ML-RPBE gives HfPt3(10-10) (space group P63/mmc) an adsorption energy of CO calculated with the RPBE functional of -1.25 eV.

an ML model of the study of adsorption in HSE06+D4 (starting from r2SCAN's structures) gives Cu3Hf2Nb2Ti4Zr(110) (space group P42/n) a HSE06+D4 adsorption energy of hydrogen of -1.27 eV.

an ML model of the study of adsorption in HSE06+D4 (starting from r2SCAN's structures) predicts that LiO2Pu(01-12) (space group R-3m) has a HSE06+D4 adsorption energy of hydrogen of -0.08 eV.

an ML model of the study of adsorption in HSE06 (starting from r2SCAN's structures) gives CaCdMo2O8(130) (space group I-4) an E_ad of H using HSE06 of 0.10 eV.

ML-r2SCAN gives Ca9Ga9HfIr11Rh2(100) (space group Amm2) a r²SCAN ΔE_ads(S) of -2.62 eV.

an ML model of the study of adsorption in HSE06 (starting from r2SCAN's structures) predicts that Ga8P7Sb(311) (space group F-43m) has an E_ad of O using HSE06 of 0.28 eV.

an ML model of the study of adsorption in HSE06+D4 (starting from r2SCAN's structures) predicts that Zr32BC24H7(001) (space group Pmmm) has a HSE06+D4 adsorption energy of hydrogen of -1.00 eV.

ML-r2SCAN gives the (110) surface of MnRh3 (space group Fm-3m) a r²SCAN ΔE_ads(O) of -0.27 eV.

an ML model of the study of adsorption in HSE06+D4 (starting from r2SCAN's structures) predicts that AlCuPY(11-20) (space group R3m) has a HSE06-D4 adsorption energy of CO of -1.38 eV.

ML-RPBE predicts that the (011) surface of LiTm2Mn2 (space group Immm) has an E_ads(N) from RPBE of -2.02 eV.

an ML model of the study of adsorption in HSE06 (starting from r2SCAN's structures) predicts that the (100) surface of TaCo (space group Cmmm) has a ΔE_ads(CO) at the HSE06 level of -2.28 eV.

ML-RPBE predicts that the (001) surface of Nb2FePt2 (space group P4/nmm) has an adsorption energy of OH calculated with the RPBE functional of 0.23 eV.

ML-RPBE gives N2Sn4(101) (space group P42nm) an E_ads(H) from RPBE of -0.26 eV.

an ML model of the study of adsorption in HSE06 (starting from r2SCAN's structures) gives MgO9PdSSi2(110) (space group Cmcm) an E_ad of O using HSE06 of 3.31 eV.

an ML model of the study of adsorption in HSE06+D4 (starting from r2SCAN+rVV10's structures) gives GeLi2S4Zn(110) (space group I-4) a HSE06-D4 adsorption energy of CO of -0.53 eV.

an ML model of the study of adsorption in HSE06+D4 (starting from r2SCAN's structures) gives Ag4Ge(001) (space group I4/m) a HSE06+D4 adsorption energy of hydrogen of 0.12 eV.